Calculated results with some random noise added

The interstitial Ga atom carrying total charge +3 in SrTiO3 (tetragonal) was studied in approximate r2SCAN, where its migration barrier (in all three dimensions) equals 0.87 eV.